Calculated results with some random noise added

A complex of Sr occupying one Hf site and a single O vacancy at nearest-neighbour separation in HfZrO4 (Pc) (an ordered alloy) was studied in approximate HSE06, where its transition level above valence band (-2/-4) equals 5.52 eV. The H interstitial immediately neighbouring Be on the B sublattice in h-BN was studied in approximate HSE06, where its defect-pair binding energy for Be_B(-1) + H_i(-1) → Be_B–H_i(-2) equals -0.78 eV. Within approximate HSE06, the -1 state of F in interstitial configuration in 3C-SiC (remark: At the lowest form or the saddle a carrier is only weakly bound, and spreads over much of the supercell; At the highest saddle the closed shell isn't the lowest electronic state) is found to have a rate-limiting migration barrier (in all three dimensions) of 2.77 eV. Within approximate HSE06, the O vacancy beside substitutional N on the O sublattice in HfO2 (Pca21) (remark: the host may rearrange around N_O–v_O(+7); N_O–v_O(+7) may not be converged; the host may rearrange around N_O(+5); N_O(+5) may not be converged; a level of N_O–v_O may be missing) is found to have a binding energy of the complex formed via N_O(+5) + v_O(+2) → N_O–v_O(+7) of -1.21 eV. The 0 state of mobile interstitial Ta in WS2 (P63/mmc) (bulk 2H, unpaired electrons: 5) was studied in approximate r2SCAN (remark: If the spin changes on the way, to 1 unpaired electrons, the barrier in r2SCAN could be as low as 1.19 eV; If the spin changes on the way, to 1 unpaired electrons, the barrier in HSE06 could be as low as 1.63 eV; If the spin changes on the way, to 3 unpaired electrons, the barrier in r2SCAN could be as low as 1.25 eV; If the spin changes on the way, to 3 unpaired electrons, the barrier in HSE06 could be as low as 1.65 eV), where its migration enthalpy (within the (0 0 1) plane) equals 2.34 eV. The first-neighbour pair formed by N at a site normally held by Ge and a vacancy left by a missing Ge atom in diamond-cubic Ge (Fd-3m) was studied in approximate HSE06, where its binding energy of the pair in charge state -1 equals 1.55 eV. Substitutional Li on the Zn sublattice next to N on the O site in crystalline InGaZnO4, with Ga and Zn ordered in rows was studied in approximate HSE06, where its pair binding energy (Li_Zn(-1) + N_O(-1) → Li_Zn–N_O(-2)) equals -0.5 eV. The C_O-V_O complex in alpha-quartz SiO2 (P3221) was studied in approximate HSE06 (remark: C_O–v_O(-1) has rearranged away from the named sites), where its binding energy of the -1 complex equals 1.99 eV. Within approximate HSE06, Si vacancy in zinc-blende SiGe (an ordered alloy) is found to have a E_C − ε(-2/-3) of 0.1 eV. Interstitial Ag diffusion in GaAs (F-43m) (zinc-blende, charge +1) was studied in approximate HSE06, where its migration barrier (in all three dimensions) equals 0.58 eV. B_i(-1) in hafnon, HfSiO4 was studied in approximate r2SCAN, where its rate-limiting migration barrier (along [0 1 0]) equals 1.65 eV. A nearest-neighbor pair of P in place of one N atom and a Mn atom occupying a Ga site in wurtzite GaN was studied in approximate HSE06, where its binding energy of the complex formed via Mn_Ga(+1) + P_N(0) → Mn_Ga–P_N(+1) equals 0.87 eV. Al on Zr's site next to interstitial H in monoclinic ZrO2 was studied in approximate HSE06, where its binding energy associated with Al_Zr(-1) + H_i(-1) → Al_Zr–H_i(-2) equals 0.25 eV. One Cu atom in place of a host Zn atom adjacent to substitutional Na on the Zn site in wurtzite ZnO (P63mc) was studied in approximate HSE06 (remark: a level of Na_Zn may be missing), where its complex binding energy with E_F at mid-gap equals 0.09 eV. Within approximate HSE06, interstitially diffusing Fe in charge state +3 in La2O3 (P-3m1) (hexagonal, unpaired electrons: 5) (remark: The lowest form's or the saddle's largest moves, in the smaller cell and then in HSE06, add up to over 0.8 Å, so HSE06's value is less sure) is found to have a migration barrier (within the (0 0 1) plane) of 0.93 eV. One C atom in place of a host O atom paired with one F atom in place of a host O atom at nearest-neighbour distance in α-Al2O3 was studied in approximate HSE06 (remark: C_O–F_O(+7) has rearranged away from the named sites; C_O–F_O(+7) may not be converged; C_O(+6) may not be converged), where its reaction energy gain for C_O(+6) + F_O(+1) → C_O–F_O(+7) equals -2.02 eV. The first-neighbour pair formed by a single Au atom replacing Si and H at an interstitial site in c-Si was studied in approximate HSE06 (remark: at or just beyond a band edge in HSE06), where its location of ε(+2/+1) above the valence band edge equals -0.31 eV. Sc at a site normally held by Al and a vacant Al site side by side in wurtzite AlN was studied in approximate HSE06 (remark: Sc_Al–v_Al can rearrange into a lower defect; v_Al can rearrange into a lower defect), where its binding energy associated with Sc_Al(0) + v_Al(-3) → Sc_Al–v_Al(-3) equals 0.22 eV. The first-neighbour pair formed by Al substituting for Si and P occupying one Si site in zircon, ZrSiO4 was studied in approximate HSE06, where its association energy for Al_Si(-1) + P_Si(+1) → Al_Si–P_Si(0) equals 0.64 eV. Within approximate HSE06, Be on C's site next to Mg on C's site in diamond is found to have a ε(0/-1) − E_V of 2.55 eV. Within approximate HSE06, Ga substituting for Ge in argutite (GeO2) is found to have a 0/-1 charge-state transition energy above the VBM of 0.35 eV. Within approximate HSE06, substitutional Li on the Zn site and the V_Zn defect on neighbouring sites in zinc-blende ZnSe (remark: Li_Zn–v_Zn can rearrange into a lower defect) is found to have an energy of the -1/-2 transition above the valence band top of 1.07 eV. A nearest-neighbor pair of Cl on the O site and an Al atom occupying a Ga site in β-Ga2O3 was studied in approximate HSE06, where its neutral binding energy equals -0.27 eV. Co in interstitial configuration with charge +1 in ZnTe (zinc-blende, unpaired electrons: 2) was studied in approximate r2SCAN (remark: The search reached its limit of time before it had tried every likely hop, so a lower path is likelier than usual), where its kinetic barrier to long-range diffusion (in all three dimensions) equals 0.91 eV.